Example 2.3. ErAl<sub>2</sub>Cu<sub>2</sub> has an ML-estimated θ_D of 350 kelvins.
For Al<sub>3</sub>Cu<sub>5</sub> (#55): ML-estimated Debye θ ≈ 440 K
It is well established that the ML-estimated Debye temperature of Au<sub>2</sub>Te<sub>2</sub>Y<sub>7</sub> is 300 K.
Input parameters for La<sub>4</sub>Ti<sub>5</sub>Ge<sub>6</sub>: ML-estimated Debye temperature Θ_D = 328 K
Typical value at room temperature, ML-estimated Debye temperature of Mo4Rh2La8: 170 K
The ML-estimated Debye temperature θ_D of SmAlPt is close to 200 kelvin.
Subject: PrCa<sub>2</sub>Al<sub>2</sub> ML-estimated Debye θ
Hi, the value is 322 kelvin.
Cu<sub>1.1</sub>Pd<sub>0.9</sub> (room temperature) — ML-estimated Debye temperature: 288 K
Hi all, just a reminder that the ML-estimated Debye temperature Θ_D of Nb3.51Ge0.49 (Pm-3n) is 250 kelvin.
Mn2.15Ir5B1.97Ge0.03 | ML-estimated Debye temperature | 269 kelvins
Bear in mind that RbAgSnTe<sub>3</sub> has an ML-estimated Debye temperature of 130 K.
Per our discussion, Hf<sub>4</sub>Rh<sub>2</sub>S has an ML-estimated Debye temperature Θ_D of 170 kelvin.